ML-r2SCAN predicts that TaIrGa (P-6m2) has a modulus of elasticity in shear of 100 GPa.